Q: What does ML-r²SCAN give for the (001) surface of Li4Si6Pt15 [I-4m2]?
A: The electron work function is 4.63 eV.

Task: estimate the ML-r2SCAN+rVV10 result for Si16.2Sr13.8Al9.5O60.5 glass (remark: a learned potential made the glass).
Answer: elastic modulus 69 GPa